compound; theory; areal energy density of the interface [J m⁻²]
VNi3 on an InAs (110) substrate; ML-DFT-r2SCAN; 0.95